Machine-learning estimates, not calculations

Task: estimate the ML-HSE result for sulfur incorporated on the oxygen sublattice paired with carbon incorporated on the aluminum sublattice in α-alumina.
Answer: binding energy of the complex (positive if bound) for EF at midgap 2.11 eV

Task: estimate the ML-HSE result for a lithium interstitial paired with a substitutional bismuth impurity in diamond cubic silicon in Fd-3m.
Answer: binding energy of the complex (positive if bound) for neutral defects 0.18 eV

Task: estimate the ML-HSE result for Sr on Hf's site next to interstitial Be in monoclinic HfO2 in P21/c.
Answer: binding energy of the complex (positive if bound) for neutral defects 7.58 eV

Q: What does estimated HSE give for a sodium interstitial paired with a fluorine interstitial in quartz-type germanium dioxide?
A: The binding energy of the complex (positive if bound) for Fermi level at the host's own trapped hole's level is -0.41 eV.

Q: What does ML-HSE give for strontium incorporated on the aluminum sublattice paired with niobium incorporated on the aluminum sublattice in wurtzite aluminum nitride in P63mc?
A: The binding energy of the complex (positive if bound) for neutral defects is 3.44 eV.

Q: What does ML-estimated HSE give for a vanadium interstitial paired with oxygen incorporated on the nitrogen sublattice in wurtzite gallium nitride in P63mc?
A: The binding energy of the complex (positive if bound) for (O(N)–vanadium(i))⁺¹ formed from O(N)⁺¹ + vanadium(i)⁰ is 0.29 eV.

Q: What does ML-estimated HSE give for manganese incorporated on the zirconium sublattice paired with aluminum incorporated on the zirconium sublattice in monoclinic zirconia in P21/c?
A: The binding energy of the complex (positive if bound) for (Al(Zr)–Mn(Zr))⁺² formed from Al(Zr)⁰ + Mn(Zr)⁺² is 0.54 eV.

Q: What does ML-predicted HSE give for aluminum incorporated on the zinc sublattice paired with aluminum incorporated on the indium sublattice in monoclinic IGZO in P2/m (alloy with ordered site occupancy)?
A: The binding energy of the complex (positive if bound) for neutral defects is -0.01 eV.